Within ML-r2SCAN+rVV10, EuLu2Po4 (space group P2/m) is found to have a formation energy of -1.4 eV atom⁻¹.
AuAl2 deposited on Ge(110) was studied in ML-r2SCAN meta-GGA, where its interfacial energy γ equals 0.9 J/m².